Machine-learning estimates, not calculations

Fm-3m ScS(100) on F-43m AlSb(110) | surrogate r²SCAN+rVV10 (remark: this method failed a lab check: work of separation) | work of separation 0.57 J m⁻²
I41/amd MoB(001) on R-3m Sr2NI(10-14) | surrogate r²SCAN+rVV10 (remark: this method failed a lab check: work of separation) | work of separation 1.19 J m⁻²
tetracalcium trialuminate (100)/zinc diselenide (100) | surrogate r²SCAN+rVV10 | work of separation 0.71 J m⁻²
RbHoS2(10-14)/germanium(110) | surrogate r²SCAN+rVV10 | work of separation 0.64 J m⁻²
niobium-germanium(110)/zinc telluride (110) | surrogate r²SCAN+rVV10 (remark: this method failed a lab check: work of separation) | work of separation 2.23 J m⁻²
CaMg2Sb2(0001)/KHoS2(0001) | surrogate r²SCAN+rVV10 | work of separation 0.55 J m⁻²
Pm-3m Ni3Ge(111) on Pnnm CaCl2(100) | surrogate r²SCAN+rVV10 (remark: this method failed a lab check: work of separation) | work of separation 0.49 J m⁻²
Pm-3n Nb3Au(111) on I41/amd GdVO4(100) | surrogate r²SCAN+rVV10 (remark: this method failed a lab check: work of separation) | work of separation 2.26 J m⁻²
NdCd(100)/ScNi2(100) | surrogate r²SCAN+rVV10 | work of separation 2.98 J m⁻²
dimolybdenum nitride (101)/magnesium(10-11) | surrogate r²SCAN+rVV10 | work of separation 3.12 J m⁻²
scandium trialuminide (100)/trigonal lanthanum oxide (0001) | surrogate r²SCAN+rVV10 (remark: this method failed a lab check: work of separation) | work of separation 1.28 J m⁻²
Pm-3m VIr3(110) on P6/mmm HfB2(0001) | surrogate r²SCAN+rVV10 | work of separation 6.55 J m⁻²
scandium antimonide (100)/manganese telluride (0001) | surrogate r²SCAN+rVV10 (remark: this method failed a lab check: work of separation) | work of separation 0.53 J m⁻²
C2/m CuAl(001) on Pm-3m NbO(110) | surrogate r²SCAN+rVV10 | work of separation 2.58 J m⁻²
P-6m2 TaN(11-20) on Pnma Co2Si(100) | surrogate r²SCAN+rVV10 | work of separation 4.23 J m⁻²
titanium hydride (112)/lanthanum monotelluride (100) | surrogate r²SCAN+rVV10 | work of separation 1.44 J m⁻²
Pm-3m NbRh3(110) on P63/mmc Ti2AlC(0001) | surrogate r²SCAN+rVV10 | work of separation 5.42 J m⁻²
aluminum(111)/dinickel silicide (101) | surrogate r²SCAN+rVV10 | work of separation 3.2 J m⁻²
terbium(0001)/Ca3BN3(110) | surrogate r²SCAN+rVV10 (remark: this method failed a lab check: work of separation) | work of separation 1.71 J m⁻²
R-3m HgIn(01-12) on Immm K2PtS2(001) | surrogate r²SCAN+rVV10 (remark: this method failed a lab check: work of separation) | work of separation 0.42 J m⁻²
scandium monogermanide (001)/silver(110) | surrogate r²SCAN+rVV10 | work of separation 1.68 J m⁻²
SrTl(110)/NbPd3(112) | surrogate r²SCAN+rVV10 | work of separation 2.46 J m⁻²
Ta3Al2C(100)/Ti2Se(100) | surrogate r²SCAN+rVV10 | work of separation 3.48 J m⁻²
YZn(111)/RbLuO2(0001) | surrogate r²SCAN+rVV10 (remark: this method failed a lab check: work of separation) | work of separation 0.46 J m⁻²